MgSO4 (space group Cmcm) | ML-r²SCAN (remark: without LO-TO splitting) | highest zone-center phonon 1250 cm-1